magnesium titanate (Cmcm, #63)
functional: ML-DFT (r2SCAN)
electronic permittivity by r2SCAN: 5.2

AcLa3Fe4Ge8O28 (P-1)
functional: ML-r2SCAN and HSE06
electronic permittivity: 3.6